# Properties predicted by machine learning for possibly hypothetical materials

Task: estimate the ML-r2SCAN result for Sr3Y4O9 (space group R3) (remark: without LO-TO splitting).
Answer: highest-frequency Γ mode without LO–TO splitting 632 cm^-1